Neural-network predictions for possibly hypothetical materials

| Formula | Space group | Method | Estimated bandgap energy [eV] |
|---|---|---|---|
| Ba2Sc2Sn2O | I4/mmm, #139 | ML-HSE06 | 0.0 |